These calculated values have been blurred a little, so none is exact.

The table lists the approximate r2SCAN with HSE06 band edges p-type SBH for a-ZrO2 with a LuZr metal gate (remark: a learned potential made the glass; doubtful) as about 4.3 eV.
Using approximate r2SCAN with hybrid band edges, we find that the valence-edge offset (barrier for holes) for a 1L MoSe2 channel with an a-Al0.5Si0.5O1.27N0.32 dielectric (remark: a learned potential made the glass; this method failed its lab check) is about 3.04 eV.
With the approximate r2SCAN with HSE06 band edges functional, the p-type SBH for a-ZrO2 with a RhZn metal gate (remark: a learned potential made the glass; doubtful) works out to 3.33 eV.
Note that the approximate r2SCAN+rVV10 with HSE06 band edges p-type SBH for a Mo(111) contact to 1L WSSe (S side down) (remark: this method failed a lab check: a barrier's change between two contacts, against spectra) is about 1.10 eV.
Approximate r2SCAN with HSE06 band edges | ZnTe(001) covered by Au3In (remark: this method failed its lab check) | p-type SBH | about 0.5 eV
For AlSb(001) covered by Pd2B (remark: this method failed its lab check), the p-type SBH at the approximate r2SCAN with HSE06 band edges level of theory is 0.19 eV.
The approximate r2SCAN+rVV10 with HSE06 band edges result for the p-type SBH of a Ta2N(0001)/GaS(0001) stack (remark: this method failed a lab check: a barrier's change between two metals on one substrate) is about 0.57 eV.
Approximate r2SCAN+rVV10 with HSE06 band edges p-type SBH for a Tb(10-10)/Ba2ZnO3(001) stack (remark: this method failed a lab check: a barrier's change between two metals on one substrate; 4f levels left out): 4.3 eV.
The approximate r2SCAN with HSE06 band edges functional places the p-type SBH for Si(110) covered by CaSi, with In segregated at the interface (remark: this method failed its lab check) at 0.33 eV.
